# Surrogate-model predictions for real and hypothetical materials (not first-principles results)

Within ML-r2SCAN meta-GGA, Ba6In4Pd3Sm3Zn5 (Immm) is found to have an energy of formation of -0.49 eV per atom.